Estimates for ideal, clean interfaces

Calculations on Os(10-11) grown on TiSe(10-10) with ML-predicted r²SCAN+rVV10 yield a work per unit area to separate the interface into two free surfaces of 3.47 J m-2.

With ML-predicted r²SCAN+rVV10, we obtain for AlPO4(0001) grown on hexagonal MoTe2(0001) a work per unit area to separate the interface into two free surfaces of 0.32 J m-2.

Calculations on Imm2 Cu2SnTe3(010) on Pm-3m YbIn(110) with ML-predicted r²SCAN+rVV10 yield a work per unit area to separate the interface into two free surfaces of 1.29 J m-2.

With ML-predicted r²SCAN+rVV10, we obtain for P42/mnm RuO2(100) on P42/mnm MgSb2O6(001) (remark: this method failed a lab check: work of separation) a work per unit area to separate the interface into two free surfaces of 1.42 J m-2.

Calculations on PtGeSe(010) grown on TmNiSb(100) with ML-predicted r²SCAN+rVV10 yield a work per unit area to separate the interface into two free surfaces of 1.92 J m-2.

Calculations on Ag(110) grown on FeSe2(101) with ML-predicted r²SCAN+rVV10 (remark: this method failed a lab check: work of separation) yield a work per unit area to separate the interface into two free surfaces of 1.22 J m-2.

Calculations on NiSi2(111) grown on WSi2(110) with ML-predicted r²SCAN+rVV10 yield a work per unit area to separate the interface into two free surfaces of 2.62 J m-2.

Calculations on Fm-3m Pt(111) on Fdd2 PtF4(010) with ML-predicted r²SCAN+rVV10 (remark: this method failed a lab check: work of separation) yield a work per unit area to separate the interface into two free surfaces of 1.2 J m-2.

With ML-predicted r²SCAN+rVV10, we obtain for ThRh3(100) grown on MnPd(101) a work per unit area to separate the interface into two free surfaces of 4.07 J m-2.

Calculations on MoP(10-10) grown on ScB2(10-11) with ML-predicted r²SCAN+rVV10 yield a work per unit area to separate the interface into two free surfaces of 2.82 J m-2.

With ML-predicted r²SCAN+rVV10, we obtain for Fe3Si(111) grown on In(101) a work per unit area to separate the interface into two free surfaces of 2.37 J m-2.

Calculations on Cmcm NbB(111) on Imm2 SrSi6N8(100) with ML-predicted r²SCAN+rVV10 (remark: this method failed a lab check: work of separation) yield a work per unit area to separate the interface into two free surfaces of 2.77 J m-2.